Neural-network predictions:

ML-DFT (r2SCAN) gives SrCoNi2 [Cmcm] an elastic constant (C44) of 20 GPa.
ML-DFT (r2SCAN) gives Mg3Mn6Al2InCu [P-6m2] an elastic constant (C44) of 43 GPa.
ML-DFT (r2SCAN) predicts that Hf2GeTe2 [P63/mmc] has an elastic constant (C44) of 15 GPa.
ML-DFT (r2SCAN) predicts that CrPd2Zn [P4/mmm] has an elastic constant (C44) of 91 GPa.
ML-DFT (r2SCAN) predicts that CoAuZn5 [P4/mmm] has an elastic constant (C44) of 56 GPa.
ML-DFT (r2SCAN) gives Pt5InSe [P4/mmm] an elastic constant (C44) of 38 GPa.
ML-DFT (r2SCAN) predicts that Ag2ZnNiO4 [C2/c] has an elastic constant (C44) of 21 GPa.
ML-DFT (r2SCAN) gives Ag3AuIn3O8 [P-1] an elastic constant (C44) of 7 GPa.
ML-DFT (r2SCAN) predicts that Mg5Pt4Rh [P4/mmm] has an elastic constant (C44) of 84 GPa.
ML-r2SCAN+U gives Mn2ScSi6 [Cm] an elastic constant (C44) of 108 GPa.
ML-DFT (r2SCAN) predicts that Cr2CaS2 [I4/mmm] has an elastic constant (C44) of 25 GPa.
ML-DFT (r2SCAN) gives HfIn3Ni3Rh [P-421m] an elastic constant (C44) of 64 GPa.
ML-DFT (r2SCAN) gives LaNiZn2Ga [C222] an elastic constant (C44) of 36 GPa.
ML-DFT (r2SCAN) predicts that AlPtGe2 [Pmn21] has an elastic constant (C44) of 58 GPa.
ML-DFT (r2SCAN) predicts that RbGa2P5O16 [Cm] has an elastic constant (C44) of 44 GPa.
ML-DFT (r2SCAN) gives LuTi2Ga4 [I4/mmm] an elastic constant (C44) of 60 GPa.
ML-r2SCAN+rVV10 predicts that Ba2Y6Bi3SbPd3 [R3m] has an elastic constant (C44) of 28 GPa.
ML-DFT (r2SCAN) predicts that Zr5B2Te2 [Fm-3m] has an elastic constant (C44) of 77 GPa.
ML-DFT (r2SCAN) predicts that Nd4Ni3Rh [Pmm2] has an elastic constant (C44) of 22 GPa.
ML-DFT (r2SCAN) gives Ba2GaN2 [C2/c] an elastic constant (C44) of 22 GPa.
ML-DFT (r2SCAN) gives ordered Sr0.5Ca0.5FeIn [P-3m1] an elastic constant (C44) of 23 GPa.
ML-DFT (r2SCAN) gives SrAu9Al2 [I41/amd] an elastic constant (C44) of 19 GPa.
ML-r2SCAN+rVV10 predicts that HgSc2Se4 [P4/nmm] has an elastic constant (C44) of 24 GPa.
ML-r2SCAN+U predicts that Ba4HfTi6Ir5O14 [R3] has an elastic constant (C44) of 64 GPa.
ML-r2SCAN+rVV10 predicts that La16Mg2Ta5S16 [P4/nmm] has an elastic constant (C44) of 36 GPa.
ML-DFT (r2SCAN) gives Sr6Sc4Al9Si4Ir5 [Cmcm] an elastic constant (C44) of 51 GPa.
ML-DFT (r2SCAN) gives PrEuNiS3 [Pnma] an elastic constant (C44) of 41 GPa.
ML-DFT (r2SCAN) predicts that ScGe2IrPd [Imm2] has an elastic constant (C44) of 44 GPa.
ML-DFT (r2SCAN) predicts that PdCr3Te8 [C2] has an elastic constant (C44) of 16 GPa.
ML-r2SCAN+rVV10 gives SrMg4Sn2 [P42/mnm] an elastic constant (C44) of 26 GPa.
ML-DFT (r2SCAN) gives Sc2AuGa [I4/mmm] an elastic constant (C44) of 53 GPa.
ML-r2SCAN+rVV10 gives C10H10Tl2O8S2 [P21/c] an elastic constant (C44) of 6 GPa.